Using Hg$_{2}$GeTe$_{5}$? Its ML-estimated band gap is 0.64 eV.